# Properties predicted by machine learning for possibly hypothetical materials

Q: What does ML-DFT-r2SCAN give for a (100)-oriented surface of orthorhombic LaAlGe (lanthanum aluminum germanide) (Pnma)?
A: The work function is 2.72 eV.

Q: What does ML-DFT-HSE06 give for the Na interstitial (Na_i) in tetragonal PbO (lead(II) oxide) (P4/nmm) (remark: further charges may be stable)?
A: The transition level above valence band (+1/0) is 1.96 eV.